Estimates, from a fitted model

For each compound: ML-estimated C33 [GPa]; ML-estimated formation enthalpy [eV/atom]; ML-estimated Young's modulus [GPa]
BeF4Hg | 93 -2.54 43.9
Y0.02Ho0.98 | 78 -0.08 65
HoNiMn4Si2 | 212 -0.48 187
KLa2 | 21.5 0.06 17.2
Y5.8In0.2TeO12 | 270 -3.42 198
EuFI | 40.3 -3.08 43.6
CaLa2Ta2N6 | 243 -1.54 228
Mn0.25Fe0.75F2 | 154 -2.60 86
Co3P (tricobalt phosphide) | 309 -0.40 205
Ca0.98Sr0.02Fe2As2 | 85 -0.59 69
SrBr0.3I0.7F | 28.2 -3.19 41.4
AlSi2 | 151 0.03 114
SrZn2AlN3 | 245 -0.80 194
Tm0.06Ho0.94Ni2B2C | 284 -0.52 198
MgAu2 | 143 -0.43 75
AlTlGe2Se6 | 45.7 -0.55 36.2
HoNi2N2C | 328 -0.57 199
F (elemental fluorine) | 11.0 -0.22 8.9
Bi0.56Sb1.44Te3 | 44.2 -0.13 49.2
ScAgS2 | 130 -1.43 71
K2Ca2Ge2O7 | 111 -2.52 82
CaIF | 20.7 -3.03 36.2
Ta6N5 | 648 -1.13 449
Ca6InN5 | 154 -0.91 102
Ba2Lu2Ru3O11 | 223 -2.42 165
SrICl | 42.2 -2.44 34.5
DyW2 | 253 0.04 174
InB2S3 | 57 -0.52 55
RbCs3Ni3Sn2Cl14 | 39.1 -1.53 23.1
ScV3Cr2O12 | 179 -2.57 127